Machine-learning estimates, not calculations

{"formula": "4H-SiC", "case": "Ga_C-V_Si complex", "xc": "ML-HSE06", "remark": "shallow levels aren't counted", "+2/+1 level, VBM-referenced [eV]": 0.06}
{"formula": "diamond", "case": "As_C substitution paired with a Be atom at an interstitial site", "xc": "ML-estimated HSE06", "remark": "shallow levels aren't counted", "(+2/+1) level measured from the valence band maximum [eV]": 2.03}
{"formula": "polar orthorhombic HfO2", "case": "Ag_Hf-Sc_Hf complex", "xc": "ML-HSE06", "remark": "shallow levels aren't counted", "position of the -1/-2 level above the VBM [eV]": 1.25}
{"formula": "monoclinic ZrO2", "case": "Ba_Zr-Ga_Zr complex", "xc": "estimated HSE06", "remark": "shallow levels aren't counted", "transition level above valence band (0/-1) [eV]": 0.84}
{"formula": "silicon", "case": "I_Si substitutional defect with the Mn interstitial as its nearest neighbour", "xc": "surrogate HSE06", "remark": "shallow levels aren't counted", "ε(+1/0) above the valence band maximum [eV]": 0.79}
{"formula": "h-BN", "sg": "P63/mmc", "case": "Be substituting for B next to P substituting for N", "xc": "surrogate HSE06", "remark": "shallow levels aren't counted", "0/-1 charge-state transition energy above the VBM [eV]": 2.49}
{"formula": "α-quartz SiO2", "sg": "P3221", "case": "Cd_Si substitution beside carbon on the silicon site", "xc": "ML-estimated HSE06", "remark": "shallow levels aren't counted", "thermodynamic charge transition level (-1/-2) from the valence band [eV]": 3.19}
{"formula": "wurtzite AlN", "sg": "P63mc", "case": "P_N-Ti_Al complex", "xc": "ML-estimated HSE06", "remark": "shallow levels aren't counted", "ε(+1/0) above the valence band maximum [eV]": 3.52}